Predictions of a model fitted to DFT for possibly hypothetical materials.

| crystal | symmetry | functional | hole polaron stabilization energy [meV] |
|---|---|---|---|
| Sc2Se2S | R-3m | ML-r²SCAN+rVV10 and r²SCAN | 40 |
| CaBaS₂ | No. 166 | ML-r²SCAN+rVV10 and r²SCAN | 84 |
| selenium trioxide (SeO₃) | No. 62 | ML-r²SCAN+rVV10 and r²SCAN | 337 |
| ZnH₄Sb₂O₄ | No. 51 | ML-r²SCAN+rVV10 and r²SCAN | 175 |